ML estimates for known or invented materials (not calculations):

We ran ML-r2SCAN+U on Co2 K1 O10 P3 in P21/m, monoclinic (remark: without LO-TO splitting) and found that its highest Γ-point phonon frequency is 1256 cm⁻¹. When a Ge(P) center in Al1 P3 Si1 in Pnma, orthorhombic is calculated with ML-r2SCAN with HSE06 band edges (remark: further charges may be stable), the E(0/-1) - E_VBM is 0.12 eV. We ran ML-HSE06 on ordered Cs0.5K0.5PuTlCl6 in P63mc, hexagonal and found that its predicted bandgap energy is 2.24 eV. We ran ML-r²SCAN on a Nb1 S4 Y2(010) slab in Pca21, orthorhombic (from the bulk band edges) and found that its valence band maximum below the vacuum level is 4.41 eV. We ran ML-r²SCAN on a Ga2 Os7 Sn1(211) slab in P4/mmm, tetragonal and found that its vacuum work function is 4.80 eV. We ran ML-r2SCANh on LiNdTi2O6 in Pmc21 (remark: without LO-TO splitting) and found that its highest Γ-point phonon frequency is 830 cm⁻¹. We ran ML-r²SCAN on glassy ZnAlScOx (Zn:Al:Sc = 41:38:21) (remark: a learned potential made the glass) and found that its predicted bandgap energy with band tails included is 3.34 eV. We ran ML-r2SCAN+rVV10 on K6Rb2UPa3Pt12Se24 in P21 and found that its B0 is 33.4 GPa. When the junction between In0.3125Ga0.6875As0.5625Sb0.4375 and In0.25Al0.4375Ga0.3125As, coherently strained to (110)-oriented In0.1875Ga0.8125As is calculated with ML-HSE06+SOC (remark: this method failed a lab check), the conduction band offset Ec(In0.25Al0.4375Ga0.3125As) − Ec(In0.3125Ga0.6875As0.5625Sb0.4375) is 0.23 eV. When the a-Si0.8Sc0.2O1.9/In2AsP interface is calculated with ML-r2SCAN with hybrid band edges (remark: a learned potential made the glass; this method failed a lab check), the conduction band offset Ec(Si0.8Sc0.2O1.9) − Ec(In2AsP) is 4.54 eV. When MgNiGe in P4/nmm is calculated with ML-r²SCAN, the bulk resistivity at room temperature is 16.8 micro-ohm cm. We ran ML-r²SCAN on Ag1 Gd1 O8 Te2 in I-4, tetragonal and found that its predicted bandgap energy is 0.87 eV. When a Ni5 Si3 U1(112) slab in P-4m2, tetragonal is calculated with ML-r²SCAN, the E_ads(H) from r2SCAN is -0.77 eV. When Au3 La3 Pd5 Sb2 Sr4 in P4/m, tetragonal is calculated with ML-r²SCAN, the Drude plasma energy ħΩ_p is 2.44 eV. We ran ML-r²SCAN on Ga1 N1 Ti2 in P63/mmc, hexagonal and found that its direction-averaged coefficient of linear thermal expansion (CLTE) at 300 K is 8.1 ppm/°C. We ran ML-HSE06+SOC on the junction between GaAs and In0.625Ga0.375P, coherently strained to (001)-oriented GaP (remark: this method failed a lab check) and found that its conduction band offset Ec(In0.625Ga0.375P) − Ec(GaAs) is -0.15 eV. When BaSi6/AlN(000-1) is calculated with ML-r²SCAN, the specific interface energy γi is 1.14 J/m^2. When P6/mmm YSi2(11-20)/Pm-3m CsCl(110) is calculated with ML-r2SCAN+rVV10 (remark: this method failed a lab check), the ideal work of separation is 0.42 J/m^2. When Gd1 Hf1 K1 Na1 O6 in C2/m, monoclinic is calculated with ML-r²SCAN, the predicted bandgap energy is 0.42 eV. We ran ML-r²SCAN on a neutral O vacancy in InNb2O6 in C2/m (O-rich) and found that its E_form is 4.01 eV. We ran ML-r2SCAN+rVV10 on the single-layer HfS2/RhTe2 interface and found that its ideal work of separation (unrelaxed) is 0.26 J/m^2. We ran ML-r2SCAN+rVV10 with HSE06 band edges on I41/a SrZnF4(001) grown on P-3m1 Sm2O2S(01-11) (remark: 4f levels left out) and found that its valence band offset Ev(SrZnF4) − Ev(Sm2O2S) is -3.98 eV. We ran ML-r2SCAN+rVV10 on glassy Ge–Se–S (22 at.% Ge, 66 at.% Se and 12 at.% S) (remark: a learned potential made the glass) and found that its elastic modulus (E) is 12.5 GPa. We ran ML-r²SCAN on Er3Si5/GaN(10-10) and found that its specific interface energy γi is 0.12 J/m^2. We ran ML-HSE06 on CsSn4O2N2H3S in C2/m and found that its predicted bandgap energy is 2.02 eV. We ran ML-r2SCAN+rVV10 on a B1 Se1 Ta1(01-11) slab in P-3m1, trigonal and found that its vacuum work function is 4.87 eV. When P4/nmm NdOCl(001)/R-3c Al2O3(11-23), fit 2 is calculated with ML-r2SCAN+rVV10 (remark: this method failed a lab check), the ideal work of separation is 0.70 J/m^2. When As4 Mn1 O14 V1 in P1, triclinic is calculated with ML-r2SCAN+U (remark: without LO-TO splitting), the highest Γ-point phonon frequency is 1011 cm⁻¹. When a N(S) center in Cs1 Dy1 S4 in P4/nbm, tetragonal (in the growth limit that most favours this defect) is calculated with ML-r2SCAN+rVV10 with HSE06 band edges (remark: further charges may be stable), the formation energy ΔEf with the Fermi level at the center of the bandgap is 3.08 eV. When VNi2Ga/β-Ga2O3(-201) is calculated with ML-r2SCAN with HSE06 band edges (remark: this method failed a lab check), the Ec − EF at the interface is 0.24 eV. We ran ML-r²SCAN on Sc2AgAl in P4/mmm and found that its ΔEf is -0.38 eV per atom. We ran ML-r2SCAN+rVV10 on amorphous Ga90Zr10 oxide (remark: a learned potential made the glass) and found that its mass density (ρ) is 5.26 g/cc.